- Cu3MgO4 (copper magnesium oxide) in P42/m, (121) face, from the bulk band edges: ML-r2SCAN+rVV10 IP 5.26 eV